Estimates, from a fitted model

# ML-estimated bulk modulus [gigapascals]; ML-estimated volume per atom [Å³/atom]; ML-estimated Debye temperature [kelvins]; ML-estimated Young's modulus [GPa]
Cu₂Ta | 180 13.64 330 213
Fe1.969P0.0009N0.0178O3 | 210 10.13 580 214
Sc₂NiO₄ | 180 11.28 560 188
SmO₀.₀₆S₀.₉₄ | 62 22.8 260 98
NaOs2O6 | 160 12.41 350 187
Mn₂.₄₃Fe₀.₄₇Ca₀.₁₀₈Sr₀.₀₁₂Al₁.₉₈Si₃O₁₂ | 180 9.84 730 235
Re₂K₂S₅ | 25 24.3 190 35.2
YbCaSi₄N₇ | 180 11.22 690 291
Bi₂FeO₄ | 55 15.49 240 67
SiBa₃Te | 27 40.2 170 35.1
Nb₂Ta (Fd3̄m, No. 227) | 190 18.15 260 123
SnCsSN | 36 26.4 190 44.1
Rb2NiH4Se2O10 | 29 13.45 290 40.3
Fe₂As₃H₆C₂AlS₁₁ | 22 18.18 250 28.9
Sr₂NbLi | 18 35.6 160 20.0
Sn₀.₉Sb₀.₁Ag | 64 22.0 190 61
Fe₂₃C₆ | 170 10.10 400 180
LaAs5 | 48 24.0 240 67
CoYb₂S₄ | 73 21.2 260 80
CeC | 90 18.91 290 103
HoSb7Pt2 | 90 24.9 220 101
CaTi2ZnO6 | 160 10.95 560 207
ordered ZrSn₀.₅Ge₀.₅ | 120 20.5 330 155
TmNb3O9 | 150 12.15 460 182
MgTi₆SiC₄ (P6₃/mmc, No. 194) | 160 12.48 740 298
CdAl₁.₉Tl₀.₁Se₄ | 42 25.6 240 52
ScCsF₄ | 41 17.65 290 58
ErHS₂ | 52 19.24 260 63
Sc₀.₈₈Zr₀.₁₂F₃.₁ | 66 15.71 460 107
Mn2Mo3Si0.46O0.54 | 220 13.37 400 256
La₃.₇₅Nd₁.₂₅H₅O₁₇.₀₅ | 90 12.07 340 78
Cd(FeSb3)4 | 100 22.2 290 130